A fitted model's guesses for real and hypothetical materials

| formula | symmetry | functional | modulus of rigidity [GPa] |
|---|---|---|---|
| Np3Ni10Ir6Rh5O36 | P-1 | ML-r2SCAN+U | 79 |